Estimates from a network trained on simulations for real and hypothetical materials

We ran ML-r²SCAN on CaScY4 (F-43m) and found that its estimated band-gap energy is 0.0 eV.